Formula, Space group, Method, Remark, Result
Rb2AgF6, "I4/mmm, no. 139", ML-r2SCAN meta-GGA, -, hole effective mass 11.3 m₀
Pnma PbCl2(001) on C2/c LuNbO4(010), -, ML-r2SCAN+rVV10, this method failed a lab check, separation work 0.47 J m⁻²
HfCu6Ag2, "P4/mmm, no. 123", ML-r2SCAN meta-GGA, -, Drude plasma energy ħΩ_p 5.23 eV
stannite Ag2ZnSiS4, -, ML-r2SCAN meta-GGA, without LO-TO splitting, maximum zone-center phonon frequency (no LO-TO splitting) 506 cm-1
(001)-oriented Na2Mg2Al(PO4)3 surface, "Ibca, no. 73", ML-r2SCAN meta-GGA, -, γ_surf 1.03 J m⁻²
CuAg2Zn8, "C2/m, no. 12", ML-r2SCAN meta-GGA, -, shear modulus G 30.9 GPa
Sr2Ga2Te5, "Cc, no. 9", ML-HSE06 hybrid DFT, -, predicted E_gap 1.80 eV
CrCo2MnC, "P4/mmm, no. 123", ML-r2SCAN meta-GGA, -, Drude plasma energy ħΩ_p 3.19 eV